Predictions of a model fitted to DFT for real and hypothetical materials.

ML-r2SCAN with HSE06 band edges run on Cu2BeSnSe4 (I-4), Mg on Cu's site (remark: further charges may be stable) finished: charge-state transition level (+1/0) referenced to the VBM = 1.18 eV
ML-PBEsol run on Y16Sn31Ga (Fmm2) finished: bulk modulus = 64 GPa
ML-r2SCAN+rVV10 run on amorphous 56.9Al2O3-15.5K2O-27.6BaO (mol%) (remark: a learned potential made the glass) finished: energy of formation from the elements = -3.10 eV/atom
an ML model of the study of adsorption in HSE06+D4 (starting from r2SCAN's structures) run on Co7Ge4 (10-11) (P6_3/mmc) finished: H adsorption energy (HSE06+D4) = -0.80 eV